A fitted model's guesses for possibly hypothetical materials (not calculations)

When the (01-12) surface of ZrAgSi (R-3m) is calculated with ML-r²SCAN, the surface energy is 1.5 J m⁻².
We ran ML-r²SCAN on Hf in Ag at 600 K and found that its Gibbs energy of GB segregation is -0.1 eV.